Approximate values: calculated results with some random noise added.

The approximate r2SCAN (VASP, relaxed) data give the shift of the electron barrier for the gallium dopant replacing silicon at site 1 of atomic plane 5 (coordinated by 4 Si) at the interface between silicon and amorphous Ti₀.₅₀Si₀.₅₀, sample 2 as 0.74 eV.
Going by approximate r2SCAN+rVV10 with HSE06 band edges, the hole barrier from the lower sheet into the upper for ZrS3 on SnS2 (remark: this method failed a lab check: barrier for holes) should be about -0.5 eV.
The approximate DFT-r2SCAN prediction for the top of the highest hop in which the guest moves of the Al–vacancy pair moving on the In sublattice in InP (F-43m, no. 216, zinc-blende, -3 charge state) is 1.9 eV.
For the migration barrier (in all three dimensions) for the Ga–vacancy pair moving on the Ti sublattice in TiN (Fm-3m, no. 225, rock-salt) (remark: The lowest form has the vacancy as far from the guest as the definition allows, so they may repel, and be kept together only by the definition), the approximate DFT-r2SCAN value is 4.03 eV.
Density functional theory with approximate r2SCAN+rVV10 puts the work of separation for the Ga (010)–MgO (001) (rock salt type) interface (remark: this method failed a lab check: a work of adhesion's change between two substrates) at about 0.19 J/m².
Approximate DFT-r2SCAN predicts the energy relative to the main interface site (in place of Ge, in the interior of Ge) for P in place of Ge or Si at the interface of Ge on Si(001) (1.69×10¹⁴ per cm²) to be about 0.34 eV.
For ruthenium in palladium at 800 K, the approximate DFT-r2SCAN segregation energy at the deepest site is -0.15 eV.
This section concerns an O monovacancy adjacent to O-site F in argutite (GeO₂), whose lowest energy found relative to the nearest pair (charge +3, 3.76 Å apart) in approximate DFT-r2SCAN is 0.39 eV.
